ML estimates for possibly hypothetical materials (not simulated directly):

* BaMg4Te5 (space group P213), temperature: 300: ML-r²SCAN+rVV10 mean κ_lat at 300 K with no phonon–isotope scattering (r2SCAN phonon BTE) 0.77 W m-1 K-1
* Bi2Se2S (space group R-3m): ML-r²SCAN+rVV10 mean κ_lat at 300 K with no phonon–isotope scattering (r2SCAN phonon BTE) 2.44 W m-1 K-1